Estimated by a model fitted to DFT

silicon, Se_Si bound to a nearest-neighbour Si vacancy [-1] by estimated r2SCAN => migration barrier 1.72 eV